Output of a DFT surrogate (not first-principles results).

Calculations on MnNiCuGe2 in P3m1 with ML-r²SCAN yield a ρ_calc of 7.53 g cm⁻³. Calculations on Al2AgSb in P-3m1, trigonal with ML-r²SCAN yield a plasmonic quality factor −ε1/ε2 at 633 nm of 0.23. With ML-r²SCAN+rVV10, we obtain for aluminium antimonide in P42/mnm, tetragonal a highest zone-centre LO frequency of 355 cm^-1. With ML-r²SCAN, we obtain for YNiC2 in Amm2, orthorhombic a Poisson's coefficient ν of 0.234. With ML-r²SCAN+U, we obtain for MnBiO5 in P21/c a ferromagnetic stabilization energy relative to the lowest competing magnetic order of -7 meV per magnetic atom. With ML-r²SCAN, we obtain for MgB12C2 in C2/c, monoclinic an electron effective mass along c of 0.53 m_e. Calculations on CaCr2HfO6 in R3 with ML-HSE06 yield a double refraction of 0.031. With ML-r²SCAN, we obtain for CaSm2PtO5 in P4/mbm, tetragonal a ZPVE of 54.1 meV/atom.